Surrogate-model predictions for known or invented materials

a-SiO₂/a-HfO₂ (In oxide layer)
functional: ML-r2SCAN
remark: a learned potential made the glass; this method failed a lab check; the HfO2 is largely crystalline
Vth shift: -0.168 V

NiPt4Cu3 [R-3m], (0001) surface
functional: an ML model of the study of adsorption in HSE06+D4 (starting from r2SCAN+rVV10's structures)
adsorption energy E_ads of H₂O calculated using HSE06 with the D4 dispersion correction: -0.43 eV

Si₀.₈Al₀.₂O₀.₅₀₂N₀.₉₃₂ glass
functional: ML-r2SCAN
remark: a learned potential made the glass
static relative permittivity: 7.8

Si₃SeH₆ [I2₁3]
functional: ML-r2SCAN
ΔHf: -0.13 eV per atom

PrPd₂Si₂ [I4/mmm]
functional: ML-r2SCAN, quasi-harmonic to first order
r²SCAN orientation-averaged coefficient of linear thermal expansion at 300 K: 11.1 10⁻⁶/K

ZrSiO4 [I41/a], N on O's site
functional: ML-HSE06
remark: further charges may be stable
E(0/−) - E_VBM: 2.45 eV

CaZnMnN₂(11-20) surface [P3m1]
functional: ML-r2SCAN
ionisation energy: 3.35 eV

YNi₂Zn [R-3m]
functional: ML-r2SCAN
r2SCAN plasma frequency: 4.52 eV

SrCuScTe₂Se [Cmcm], F-on-Te substitution (F(Te))
functional: ML-DD-RSH-CAM
remark: further charges may be stable
E(+/0) - E_VBM: 1.20 eV

In₀.₃₁₂₅Al₀.₆₈₇₅As₀.₁₈₇₅P₀.₈₁₂₅/AlP₀.₃₇₅As₀.₆₂₅ heterojunction, strained to InP (001)
functional: ML-HSE06 with spin–orbit coupling
remark: this method failed a lab check
valence band offset (first layer relative to the second layer): -0.04 eV

BaCdN₂ [Imm2]
functional: ML-HSEsol
estimated band gap: 0.65 eV

amorphous Si50Al38Y12 oxide
functional: ML-r2SCAN
remark: a learned potential made the glass
static relative permittivity: 6.69

GaAlN₂ [P3m1], Si-on-N substitution (Si(N))
functional: ML-HSE06
remark: further charges may be stable
E(+/0) - E_VBM: 1.70 eV

Sn₃N₄ [Fd-3m], Al-on-Sn substitution (Al(Sn))
functional: ML-r2SCAN with HSE06 band edges
remark: further charges may be stable
E(0/−) - E_VBM: 0.25 eV

CoSnO3 [R-3], (01-12) surface, from the bulk band edges
functional: ML-HSE06
ionisation energy: 6.54 eV

Tl₂Cu₄Ag₆Pt₂Au₂₁ [Pmm2]
functional: ML-r2SCAN+rVV10
ΔHf: -0.05 eV per atom

SrV₂O₆ [C222₁], O vacancy migration, ion charge: -2, path: the easiest
functional: ML-HSE06 on a learned potential's paths
diffusion barrier: 0.54 eV

β-Ga₀.₇₅Al₁.₂₅O₃/β-Al₁.₅In₀.₂₅Ga₀.₂₅O₃ heterojunction, strained to β-AlIn₀.₅Ga₀.₅O₃ (010)
functional: an ML model of a dielectric-dependent hybrid with spin–orbit coupling
remark: this method failed a lab check
conduction band offset (second layer relative to the first layer): -0.29 eV

CrPt3 on GaN(10-10)
functional: ML-r2SCAN with HSE06 band edges
remark: this method failed a lab check
Schottky barrier height for electrons: 1.19 eV

Tl₂InSbSe₄ [R-3m]
functional: ML-r2SCAN
compression modulus: 42.6 GPa

Hf5Sn3C [P63/mcm], (0001) surface
functional: ML-r2SCAN
vacuum work function: 3.46 eV

La₅Si₃/InAlP₂ (110) stack
functional: ML-r2SCAN
interfacial energy γ: -1.18 J/m²

TlHoS₂(01-12) surface [R-3m], from the bulk band edges
functional: ML-r2SCAN
remark: 4f levels left out
ionisation energy: 5.12 eV

Ca5ZnO6 [C2/m], Li on Zn's site
functional: ML-r2SCAN with HSE06 band edges
remark: further charges may be stable
E(0/−) - E_VBM: 0.78 eV